ML estimates for possibly hypothetical materials (not simulated directly).

gold(111)/lithium carbonate (001) stack
functional: ML-r2SCAN+rVV10 with HSE06 band edges
Ec − EF at the interface: 4.66 eV

Li₄Cu₂TaVS₈ in #115, (112)-oriented surface
functional: ML-r2SCAN meta-GGA
γ_surf: 0.40 J/m2

RhGe on GaSb(110)
functional: ML-r2SCAN with HSE06 band edges
remark: this method failed a lab check
Ec − EF at the interface: 0.36 eV

Ta₂CuO₆ in #136, (110)-oriented surface
functional: ML-r2SCAN+U
E_vac − E_VBM: 7.12 eV

BiFeSCl₄ in #82
functional: ML-r2SCAN+rVV10
effective mass of electrons: 20.0 m_0

BaMoAs₂O₈ in #14, (100)-oriented surface, from the bulk band edges
functional: ML-r2SCAN+U
E_vac − E_VBM: 7.24 eV

Al5P3Te3 in Pmm2
functional: ML-r2SCAN meta-GGA
G: 33.0 GPa

Tl₄PdP₂S₈ in #2, Va_S⁰ center, under sulfur-rich conditions
functional: ML-r2SCAN+rVV10
defect formation enthalpy ΔHf: 1.18 eV